| compound | space group | case | theory | remark | result |
|---|---|---|---|---|---|
| GdTiTaO₆ (gadolinium titanium tantalum oxide) | P2₁2₁2, No. 18 | - | ML-r2SCAN | without LO-TO splitting | top optical phonon 843 cm⁻¹ |
| amorphous H₅₈C₂₀Si₁₄O₈ (density 2.284 g/cm³) | - | - | ML-r2SCAN+rVV10 | a learned potential made the glass | Young's modulus 119 GPa |
| MgHgCd₂Se₄ (magnesium mercury cadmium selenide) | I4̄2m, No. 121 | (0 0 1) facet, from the bulk band edges | ML-HSE06 | - | ionization potential 6.1 eV |
| amorphous Ge₁₂Se₂₅In₆₃ | - | - | ML-r2SCAN+rVV10 | a learned potential made the glass | density 6.2 g/cm³ |